ML estimates (not simulated directly)

We ran ML-r2SCAN on Al4Ca3CuFeGe7 (Cmmm) and found that its electronic density of states at the Fermi level N(EF) is 0.260 per eV per atom.
We ran ML-r2SCAN on AsTe3Zr3 (P63/m) and found that its electronic density of states at the Fermi level N(EF) is 0.346 per eV per atom.
We ran ML-r2SCAN on CoNbTi3 (C2/m) and found that its electronic density of states at the Fermi level N(EF) is 1.02 per eV per atom.
We ran ML-r2SCAN on Al6ScTi (Fm-3m) and found that its electronic density of states at the Fermi level N(EF) is 0.349 per eV per atom.
We ran ML-r2SCAN on La10MgAl8Cu (C2) and found that its electronic density of states at the Fermi level N(EF) is 0.621 per eV per atom.
We ran ML-r2SCAN on Al4Ni15Pd (P4/mmm) and found that its electronic density of states at the Fermi level N(EF) is 0.676 per eV per atom.
We ran ML-r2SCAN on Pd5TaZn2 (I4/mmm) and found that its electronic density of states at the Fermi level N(EF) is 0.348 per eV per atom.
We ran ML-r2SCAN on Ba4CaSn3O12 (R3m) and found that its electronic density of states at the Fermi level N(EF) is 0.479 per eV per atom.